Estimates from a network trained on simulations for real and hypothetical materials (not calculations)

Crystal  Space group  Functional  Plasma frequency ω_p [eV]
Ta24W7Sb  #69  ML-r2SCAN  4.5
Y4Co3Ru  #139  ML-r2SCAN  3.3
Ni11Sb  #164  ML-r2SCAN  4.0
Li4In2N  #139  ML-r2SCAN  4.5
YPtSb2  Cmcm  ML-r2SCAN  4.2
Ni2Pd3ZnAs4  #115  ML-r2SCAN  4.5
Sr20AlAg5Pd9  #65  ML-r2SCAN  2.1
La2Rh3As  #166  ML-r2SCAN  4.1